Machine-learning estimates, not calculations

hexagonal Nb3S4(10-10)/B2 LiTl(100) interface by ML-estimated r²SCAN+rVV10 => work of separation W_sep 1.43 J m-2
P4/mmm CoPt(001) on I4mm BaSrTi2O6(110) [perovskite (100)] by ML-estimated r²SCAN+rVV10 (remark: this method failed a lab check: work of separation) => work of separation W_sep 1.94 J m-2
C2/m HgCdO2(11-1) on Pnnm CaCl2(100) by ML-estimated r²SCAN+rVV10 => work of separation W_sep 0.83 J m-2
Cd(0001) on TaSi2(10−11) (C40 structure) by ML-estimated r²SCAN+rVV10 (remark: this method has passed no lab check, and failed one on pairs that react) => work of separation W_sep 1.58 J m-2
hexagonal NbAu2(10-10)/monoclinic MnPS3(001) interface by ML-estimated r²SCAN+rVV10 (remark: this method failed a lab check: work of separation) => work of separation W_sep 2.04 J m-2
hexagonal Ti2GaC(0001)/cubic LuRh2(111) interface by ML-estimated r²SCAN+rVV10 => work of separation W_sep 5.34 J m-2
orthorhombic IrGe(001)/tetragonal TaRu(111) interface by ML-estimated r²SCAN+rVV10 => work of separation W_sep 4.07 J m-2
tetragonal Sn(100)/orthorhombic Ba2ZnAs2(010) interface by ML-estimated r²SCAN+rVV10 (remark: this method failed a lab check: work of separation) => work of separation W_sep 0.92 J m-2
monoclinic MoO2(010)/ε-GaSe(0001) interface by ML-estimated r²SCAN+rVV10 (remark: this method failed a lab check: work of separation) => work of separation W_sep 0.24 J m-2
orthorhombic LaFeO3(100)/orthorhombic perovskite YScO3(100) interface by ML-estimated r²SCAN+rVV10 => work of separation W_sep 3.08 J m-2
tetragonal MnF2(100)/tetragonal AlInAs2(100) [zincblende (110)] interface by ML-estimated r²SCAN+rVV10 => work of separation W_sep 0.95 J m-2
I4/mcm Ta2Si(101) on I4/mmm Pt2Si(101) by ML-estimated r²SCAN+rVV10 => work of separation W_sep 3.59 J m-2
tetragonal Mo5Ge3(110)/tetragonal Nb3Si(110) interface by ML-estimated r²SCAN+rVV10 => work of separation W_sep 4.85 J m-2
CaFe2O4-type SrY2O4(001)/cubic GaAs(110) interface by ML-estimated r²SCAN+rVV10 => work of separation W_sep 0.82 J m-2
Nowotny–Juza LiZnP(110)/orthorhombic PtO2(100) interface by ML-estimated r²SCAN+rVV10 => work of separation W_sep 2.34 J m-2
antiperovskite Ti3AlC(100)/hexagonal YGa2(11-20) interface by ML-estimated r²SCAN+rVV10 => work of separation W_sep 2.91 J m-2